These calculated values have been blurred a little, so none is exact.

Density functional theory with approximate DFT (r2SCAN) puts the interfacial segregation energy relative to bulk Si0.75Ge0.25 for Se incorporated on Ge or Si sites at the boundary between the Si0.75Ge0.25 layer and the underlying Si(110) (0.6×10¹⁴ cm⁻²) (remark: the alloy is an ordered stand-in) at 0.00 eV.
Estimated interfacial segregation energy relative to bulk GaAs for substitutional Zn on the Al or Ga site at the Al0.5Ga0.5As/GaAs(001) heterointerface (1.56×10¹⁴ cm⁻²) (approximate hybrid DFT (HSE06)): 0.07 eV.
With approximate DFT (r2SCAN), the interfacial segregation energy relative to bulk GaAs for the copper interstitial at the interface between Al0.5Ga0.5As and the GaAs(001) substrate (1.56×10¹⁴ cm⁻²) is -0.31 eV.
[approximate DFT (r2SCAN)] The interfacial segregation energy relative to bulk Si0.75Ge0.25 for N incorporated on Ge or Si sites at the boundary between the Si0.75Ge0.25 layer and the underlying Si(001) (1.69×10¹⁴ cm⁻²) (remark: another sort of site lies lower; the alloy is an ordered stand-in; a nearly equal site gives another shift) is about -0.03 eV.
For S in place of Ge or Si at the interface of Ge on Si0.25Ge0.75(001) (1.59×10¹⁴ per cm²) (remark: the alloy is an ordered stand-in), approximate hybrid DFT (HSE06) gives the interfacial segregation energy relative to bulk Si0.25Ge0.75 as about 0.0 eV.
As for substitutional Ge on the Ga or In site at the In0.25Ga0.75As/GaAs(001) heterointerface (1.56×10¹⁴ cm⁻²), the interfacial segregation energy relative to bulk GaAs with approximate DFT (r2SCAN) comes out at about -0.05 eV.
For interstitial Li at the Si0.75Ge0.25/Si(001) interface (1.69×10¹⁴ cm⁻²) (remark: the alloy is an ordered stand-in), approximate DFT (r2SCAN) gives the energy of segregation from the silicon interior to the interface as -0.1 eV.
The interfacial segregation energy relative to bulk GaAs that approximate DFT (r2SCAN) assigns to substitutional B on the Al or Ga site at the Al0.25Ga0.75As/GaAs(001) heterointerface (1.56×10¹⁴ cm⁻²) is 0.0 eV.
Next is Be in place of Ga or In at the interface of In0.25Ga0.75As on GaAs(001) (1.56×10¹⁴ per cm²), where approximate DFT (r2SCAN) puts the interfacial segregation energy relative to bulk In0.25Ga0.75As at about -0.04 eV.
For C in place of Ge or Si at the interface of Ge on Si(111) (0.65×10¹⁴ per cm²), we find the approximate DFT (r2SCAN) energy of segregation from the silicon interior to the interface to be 0.0 eV.
This section concerns interstitial Cu at the Si0.5Ge0.5/Si(001) interface (1.69×10¹⁴ cm⁻²) (remark: another sort of site lies lower; the alloy is an ordered stand-in), whose interfacial segregation energy relative to bulk Si0.5Ge0.5 in approximate hybrid DFT (HSE06) is -0.2 eV.
Using approximate DFT (r2SCAN), we find that the interfacial segregation energy relative to bulk Si0.25Ge0.75 for substitutional Pb on Ge or Si sites at the Ge/Si0.25Ge0.75(001) interface (1.59×10¹⁴ cm⁻²) (remark: the alloy is an ordered stand-in) is 0.0 eV.
Approximate DFT (r2SCAN) predicts the energy of segregation from the silicon interior to the interface for S incorporated on Ge or Si sites at the boundary between the Si0.75Ge0.25 layer and the underlying Si(001) (0.84×10¹⁴ cm⁻²) (remark: the alloy is an ordered stand-in) to be -0.05 eV.
The interfacial segregation energy relative to bulk InP that approximate DFT (r2SCAN) assigns to substitutional Sn on the Al or In site at the In0.5Al0.5As/InP(001) heterointerface (1.43×10¹⁴ cm⁻²) is -0.17 eV.
The approximate hybrid DFT (HSE06) data give the interfacial segregation energy relative to bulk Si0.5Ge0.5 for interstitial O at the Si0.5Ge0.5/Si(111) interface (1.95×10¹⁴ cm⁻²) (remark: the alloy is an ordered stand-in) as about 0.04 eV.
Using approximate DFT (r2SCAN), we find that the interfacial segregation energy relative to bulk In0.5Al0.5As for an interfacial Fe impurity occupying the Al, Ga or In site in the In0.5Al0.5As-on-In0.5Ga0.5As(001) heterostructure (1.44×10¹⁴ cm⁻²) is about 0.0 eV.
Our approximate DFT (r2SCAN) estimate of the interfacial segregation energy relative to bulk Al0.25Ga0.75N for P substituting for N at the Al0.25Ga0.75N/GaN(0001) heterointerface (0.71×10¹⁴ cm⁻²) is about -0.37 eV.
